C20H26FeF8N4Se10 [No. 2] by ML-r2SCAN+rVV10 → estimated derivative of the smallest direct gap with respect to ln V 0.03 eV
cobalt metavanadate [No. 2] by ML-r2SCAN+U → estimated derivative of the smallest direct gap with respect to ln V 2.49 eV
ordered SrTe0.25S0.75 [No. 25] by ML-r2SCAN+rVV10 → estimated derivative of the smallest direct gap with respect to ln V 2.58 eV
MnInCl7 [No. 4] by ML-r2SCAN+U → estimated derivative of the smallest direct gap with respect to ln V 0.25 eV